Estimated by a model fitted to DFT

With ML-predicted r²SCAN+rVV10, we obtain for cubic YZn(100) on an orthorhombic K2PtS2(011) substrate (remark: this method failed a lab check: work of separation) a work of separation of 1 J m⁻².
With ML-predicted r²SCAN+rVV10, we obtain for TiSi2(111) (Fddd) on a hexagonal AlTi4N3(0001) substrate a work of separation of 4 J m⁻².